Estimates, from a fitted model

Table. ML-estimated formation energy [eV/atom].
Gd4UMoSe6S6 | -1.6
KRb2PuCl6 | -2.3
Sr2ZnPa3Te2Br17 | -1.7
NiO4U | -2.6
ThTe2 | -1.4
Y2.9Th0.1Fe5O12 | -2.6
UGa4FeS10 | -1.0
PuSe2 | -1.6
KPuCs2Br6 | -2.1
ThH8O8 | -1.4